Rough figures, taken from calculations and perturbed at random

formula, space group, system, theory, remark, result
silicon, -, Bi on Si's site next to interstitial H, approximate HSE06, at or just beyond a band edge in HSE06, position of the +2/0 level above the VBM -0.16 eV
monoclinic HfO2, P21/c, Sc_Hf-Sc_Hf complex, approximate HSE06, the host may rearrange around Sc_Hf–Sc_Hf(+1), transition level above valence band (+1/0) 0.56 eV
HfZrO4, Pc, "Sc occupying one Hf site and a single Sr atom replacing Hf side by side, an ordered alloy", approximate HSE06, -, transition level above valence band (-1/-3) 1.53 eV
wurtzite AlN, -, nearest-neighbour configuration of S at a site normally held by N and Zr at a site normally held by Al, approximate HSE06, -, location of ε(+2/+1) above the valence band edge 3.84 eV